C8H8Cl2O6 (P21/c), at 300 K
functional: ML-r²SCAN
isotopically pure lattice thermal conductivity: 1.48 W/(m K)

K3NaSmAsPtO7 (P-1, triclinic), T = 300 K
functional: ML-r²SCAN
isotopically pure lattice thermal conductivity: 1.51 W/(m K)

Li4SrCu3F12 (Im-3), at 300 K
functional: ML-r²SCAN
isotopically pure lattice thermal conductivity: 2.73 W/(m K)

ordered Cd0.8Zn0.2Se (I-4m2, tetragonal), T = 300 K
functional: ML-r²SCAN+rVV10
isotopically pure lattice thermal conductivity: 4.3 W/(m K)

TaOF3 (P-1, triclinic), T = 300 K
functional: ML-r²SCAN+rVV10
isotopically pure lattice thermal conductivity: 2.32 W/(m K)

Sn2P2O7 (P21/c), at 300 K
functional: ML-r²SCAN
isotopically pure lattice thermal conductivity: 0.93 W/(m K)

Sr3LaV2Co3O14 (P-1, triclinic), T = 300 K
functional: ML-r²SCAN+U
isotopically pure lattice thermal conductivity: 2.05 W/(m K)

La2TeF4 (R-3m, rhombohedral), T = 300 K
functional: ML-r²SCAN
isotopically pure lattice thermal conductivity: 2.81 W/(m K)

Li2SnS3 (Cc)
functional: ML-r²SCAN
mean lattice thermal conductivity with one isotope of each element at 300 K by the Boltzmann equation in r2SCAN: 4.7 W/(m K)

Ba9Ca2PbSe4S8 (P3m1, trigonal), T = 300 K
functional: ML-r²SCAN+rVV10
isotopically pure lattice thermal conductivity: 1.87 W/(m K)

C10H8O6Pb (C2/c, monoclinic)
functional: ML-r²SCAN
mean lattice thermal conductivity with one isotope of each element at 300 K by the Boltzmann equation in r2SCAN: 1.13 W/(m K)

Y2SeS2 (Fddd), temperature: 300
functional: ML-r²SCAN
mean lattice thermal conductivity with one isotope of each element at 300 K by the Boltzmann equation in r2SCAN: 4.7 W/(m K)

Cs3TlW2S8 (Pc, monoclinic), T = 300 K
functional: ML-r²SCAN+rVV10
isotopically pure lattice thermal conductivity: 0.261 W/(m K)

ScGeTe4 (P-1), at 300 K
functional: ML-r²SCAN+rVV10
isotopically pure lattice thermal conductivity: 1.17 W/(m K)

Mg4Mn3Be9Te16 (R3m), temperature: 300
functional: ML-r²SCAN+rVV10
mean lattice thermal conductivity with one isotope of each element at 300 K by the Boltzmann equation in r2SCAN: 11.8 W/(m K)

Mg5Cr7O16 (Pna21, orthorhombic), T = 300 K
functional: ML-r²SCAN
isotopically pure lattice thermal conductivity: 11.6 W/(m K)